Surrogate-model predictions

hexagonal La2O3, substitutional S on the O sublattice next to an O_i interstitial by ML-HSE06 (remark: shallow levels aren't counted) → ε(+6/+4) above the valence band maximum 0.86 eV
wurtzite GaN [P63mc], Si_Ga-Co_i complex by estimated HSE06 (remark: shallow levels aren't counted) → ε(+2/0) above the valence band maximum 3.19 eV
orthorhombic Si2N2O, C atom occupying a N site paired with a K atom at an interstitial site by ML-predicted HSE06 (remark: shallow levels aren't counted) → ε(0/-2) above the valence band maximum 6.09 eV
bixbyite Y2O3, F_O-Cl_i complex by surrogate HSE06 (remark: shallow levels aren't counted) → thermodynamic +1/0 level above the valence band 2.09 eV
α-quartz SiO2, vacancy left by a missing Si atom directly beside the Sn_Si substitutional defect by surrogate HSE06 (remark: shallow levels aren't counted) → transition level above valence band (+1/0) 1.02 eV
α-quartz GeO2 [P3121], first-neighbour pair formed by one Ti atom in place of a host Ge atom and Sr substituting for Ge by surrogate HSE06 (remark: shallow levels aren't counted) → ε(0/-1) above the valence band maximum 2.42 eV
diamond-cubic Ge, N_i interstitial beside Sb at a Ge site by surrogate HSE06 (remark: shallow levels aren't counted) → +1/0 level relative to the VBM 0.19 eV
θ-Al2O3, complex of the V_O defect and C at a site normally held by Al at nearest-neighbour separation by surrogate HSE06 (remark: shallow levels aren't counted) → transition level above valence band (+1/0) 4.41 eV
polar orthorhombic HfO2, P_O-O_i pair by ML-predicted HSE06 (remark: shallow levels aren't counted) → +1/-1 charge-state transition energy above the VBM 3.09 eV
zincite (ZnO), Al-on-Zn substitution and Zn at an interstitial site on neighbouring sites by ML-estimated HSE06 (remark: shallow levels aren't counted) → +3/+1 ionization level above the VBM 2.34 eV
monoclinic ZrO2, Co atom at an interstitial site beside N replacing an O atom by estimated HSE06 (remark: shallow levels aren't counted) → location of ε(0/-1) above the valence band edge 4.27 eV
zinc-blende GaP [F-43m], Na atom occupying a Ga site paired with interstitial Li by estimated HSE06 (remark: shallow levels aren't counted) → transition level above valence band (0/-1) 0.22 eV
alpha-SnO, Re on Sn's site next to interstitial K by ML-estimated HSE06 (remark: shallow levels aren't counted) → ε(+3/+2) − E_V 0.07 eV
HfZrO4 [Pc], Ca_Zr-La_Hf complex, an ordered alloy by ML-estimated HSE06 (remark: shallow levels aren't counted) → (0/-1) level measured from the valence band maximum 0.93 eV
diamond cubic silicon, Mn interstitial defect paired with a vanadium interstitial defect by ML-predicted HSE06 (remark: shallow levels aren't counted) → (+1/+2) defect level above the top of the valence band 0.49 eV
tungstenite (WS2) [P63/mmc], nearest-neighbor pair of a missing sulfur atom and selenium substituting for sulfur by ML-estimated HSE06 (remark: shallow levels aren't counted) → 0/-1 charge-state transition energy above the VBM 1.05 eV
zinc-blende AlAs, single N atom replacing As in the first coordination shell of the Nb-on-Al substitution by ML-predicted HSE06 (remark: shallow levels aren't counted) → ε(0/-1) referenced to the valence band edge 2.03 eV
SiGe, ordered as zinc blende (the real alloy is random), nearest-neighbour configuration of C at an interstitial site and one Zn atom in place of a host Ge atom by estimated HSE06 (remark: shallow levels aren't counted) → -1/-2 level relative to the VBM 0.84 eV
bixbyite In2O3, extra O atom between lattice sites next to Ni on the In sublattice by surrogate HSE06 (remark: shallow levels aren't counted) → transition level for +1/0 relative to the VBM 1.28 eV
β-Ga2O3, substitutional Re on the Ga sublattice next to Zn substituting for Ga by ML-estimated HSE06 (remark: shallow levels aren't counted) → ε(+1/0) − E_V 2.91 eV
fluorite CeO2, P_Ce-O_i pair by ML-estimated HSE06 (remark: shallow levels aren't counted) → thermodynamic charge transition level (+3/+1) from the valence band 1.03 eV
hafnon, HfSiO4, complex of an In atom occupying a Si site and Na on the Si site by ML-HSE06 (remark: shallow levels aren't counted) → transition level for -1/-2 relative to the VBM 1.74 eV
tetragonal SrTiO3, one Sr atom in place of a host O atom with Fe substituting for Sr as its nearest neighbour by ML-estimated HSE06 (remark: shallow levels aren't counted) → +2/0 thermodynamic level (from VBM) 2.7 eV
α-CaF2, complex of Ag occupying one Ca site and substitutional O on the F site at nearest-neighbour separation by ML-HSE06 (remark: shallow levels aren't counted) → transition level above valence band (+2/+1) 0.93 eV